Surrogate-model predictions

{"compound": "Li₂S(110) on a BaSnO₃(100) substrate", "method": "surrogate r2SCAN+rVV10", "W_sep [J m-2]": 1}
{"compound": "ScPt₃(100) on a ZnAs₂(100) substrate", "method": "surrogate r2SCAN+rVV10", "remark": "this method failed a lab check: work of separation", "W_sep [J m-2]": 2.5}
{"compound": "Rb₂HgO₂(101) on a CsAu(110) substrate", "method": "surrogate r2SCAN+rVV10", "W_sep [J m-2]": 0.4}
{"compound": "KErS₂(101̄4) on a RbSmS₂(101̄4) substrate", "method": "surrogate r2SCAN+rVV10", "W_sep [J m-2]": 1}